A machine-learned model estimated all of the following values to approximate the stated functional; they are not calculations or measurements. Some random noise has been added.

ML-estimated r2SCAN | Ni(111) deposited over H at a coverage of 0.09 ML on ZrSiO4(101) (zircon structure) (remark: not checked against measurements) | relaxed work of separation | 1.1 J/m2
What does ML-estimated HSE06 give for the binding energy (cost of moving the two defects far apart, all species neutral) of SiGe, ordered as zinc blende (the real alloy is random) with Ru on the Ge sublattice sitting right next to one Y atom in place of a host Ge atom? about 1.38 eV.
In the ML-estimated r2SCAN description of one Sc atom in an interstitial position at the buried interface of amorphous Lu2O3-covered Ge(001) (remark: an idealized interface; a learned potential made the glass), the minimum segregation energy (interface minus semiconductor interior, at the most favourable site) is -4.17 eV.
We consider B occupying one Ge site placed at the amorphous HfO2-on-Ge(001) interface (remark: an idealized interface; a learned potential made the glass), for which the ML-estimated r2SCAN dopant segregation energy (best interface site relative to the semiconductor interior, negative if the interface is preferred) is -1.9 eV.
Within the ML-estimated HSE06 approximation, the total association energy (energy released when the vacancy and all dopants come together, all species neutral) for a vacancy whose nearest neighbours include one Al and three Ge in Si (Fd-3m) takes the value 2.94 eV.
With exchange and correlation described by ML-estimated r2SCAN+rVV10, the relaxed work of separation (impurity left on the energetically preferred surface) for the Ir(111)-on-rhombohedral MoB2-type MoB2(10-14) interface carrying 2.9e14 atoms/cm² of N (remark: this method has passed no lab check, and failed one on pairs that react) is 3.29 J/m2.
The ML-estimated HSE06 value of the pair binding energy for an extra Co atom between lattice sites and a single Hf interstitial on neighbouring sites in SiGe, ordered as zinc blende (the real alloy is random) (remark: all defects neutral) is 1.8 eV.
Question: For the Hf interstitial placed at the RhSn2-on-Si(001) interface (remark: an idealized interface), what is the segregation energy in ML-estimated r2SCAN? Answer: about -2.8 eV.
[ML-estimated HSE06] The trapping energy (energy released when the neutral cluster binds one more neutral interstitial) for a monovacancy with three Ge substituted in its first shell in silicon with an interstitial S atom attached is 5.0 eV.
ML-estimated HSE06 predicts the pairing energy (isolated neutral defects minus neutral pair, positive if bound) for the first-neighbour pair formed by the Ru_i defect and the Zn_Ge substitutional defect in SiGe, ordered as zinc blende (the real alloy is random) to be 1.5 eV.
Modelling the Rh(111)-on-LiF(001) (rock salt structure) interface carrying S at a dose of 8.1e14 cm^-2 (remark: this method failed a lab check: a work of adhesion's change between two substrates) with ML-estimated r2SCAN+rVV10, one finds that the work of adhesion (energy per area to part the interface into relaxed surfaces, leaving the impurity where the energy is lower) is 0.3 J/m2.
Within ML-estimated r2SCAN+rVV10, the separation energy per unit area (after relaxation, impurity kept on the side that minimizes the energy) for Rh(111) in contact with Si3N4(0001) (α-silicon nitride structure) across an interface containing a sheet density of 1.3e15 Ti atoms per cm² (remark: this method failed its lab check) comes to 3.7 J/m².
As for the Na(110)/SrF2(111) (fluorite structure) boundary decorated with S impurities at 2.8e14 cm⁻² (remark: this method failed a lab check: a work of adhesion's change between two substrates), the work of separation after relaxation with ML-estimated r2SCAN+rVV10 comes out at 0.2 J/m².
We report the ML-estimated HSE06 pair binding energy (neutral charge states, negative if unbound) for a substitutional Cd atom directly beside one W atom in an interstitial position in silicon as about 1.74 eV.
Note on the complex formed when an extra Cr atom between lattice sites joins the vacancy-centred C4V cluster in germanium (remark: all defects neutral): stepwise interstitial binding energy with ML-estimated HSE06 is about 4.2 eV.
The pairing energy (isolated neutral defects minus neutral pair, positive if bound) for substitutional W on the Hf site next to the C_Hf substitutional defect in polar orthorhombic HfO2, according to ML-estimated HSE06, is 1.1 eV.
Note on the Pt(001)-on-Si3N4(0001) (β-silicon nitride structure) interface carrying 3.3e14 F atoms per square centimetre (remark: not checked against measurements): impurity-modified work of separation with ML-estimated r2SCAN is 0.7 J/m².
At the ML-estimated HSE06 level, the neutral-pair binding energy for Ni occupying one In site next to Nb substituting for In in In2O3 is 0.52 eV.
